About these data: all values are estimated by a machine-learned model of the named method and are neither calculated nor measured. Some random noise has been added.

The ML-HSE06 value of the pair stabilization energy (energy saved by combining two neutral defects into a neutral complex) for one Cu atom in an interstitial position with a single Sc interstitial as its nearest neighbour in silicon is 0.7 eV.
What does ML-HSE06 give for the pair dissociation energy (energy needed to split the neutral pair into isolated neutral defects) of the nearest-neighbour pair of the F interstitial and the Sr_Si substitutional defect in SiGe (F-43m)? 1.5 eV.
With ML-HSE06, the interstitial trapping energy for the defect in Si made by adding one Cu atom in an interstitial position to the In3V cluster (remark: all defects neutral) is 1.6 eV.
The trap binding energy (last interstitial only, all species neutral, positive if trapped) obtained with ML-HSE06 for the defect in Si (Fd-3m) made by adding a single Co interstitial to the Sb3V cluster is about 2.7 eV.
For the nearest-neighbour configuration of the Cd-on-Si substitution and the Ni_i defect in Si (Fd-3m) (remark: all defects neutral), we find the ML-HSE06 binding energy to be 1.8 eV.
Result for one Ni atom in an interstitial position paired with Al at an interstitial site at nearest-neighbour distance in SiGe (F-43m), ML-HSE06 level, pair binding energy (neutral charge states, negative if unbound): 0.94 eV.
At the ML-HSE06 level, the interstitial trapping energy for a monovacancy with two Ge substituted in its first shell in Si (Fd-3m) after capturing an interstitial Ag atom (remark: all defects neutral) is 4.1 eV.
ML-HSE06 puts the binding energy of the added interstitial for the vacancy-dopant cluster BiV in germanium after capturing a single Ti interstitial (remark: all defects neutral) at 2.4 eV.
For the Cu_i defect with a single H atom replacing Ge as its nearest neighbour in SiGe, ordered as zinc blende (the real alloy is random), ML-HSE06 gives the defect-pair binding energy (all species neutral, positive for attraction) as about 3.2 eV.
Using ML-HSE06, we find that the incremental binding energy (separate cluster and interstitial minus the combined complex, all neutral) for S at an interstitial site attached to a dopant-vacancy complex of composition Be2V in silicon is 6.0 eV.
Modelling germanium containing Se on the Ge sublattice and one Cu atom in an interstitial position as nearest neighbours with ML-HSE06, one finds that the pair binding energy (energy of the isolated neutral defects minus that of the neutral pair) is about 0.20 eV.
For interstitial Pd added to the vacancy-dopant cluster GaV in silicon, the ML-HSE06 attachment energy (one extra neutral interstitial joining a neutral cluster, positive if bound) is 3.9 eV.
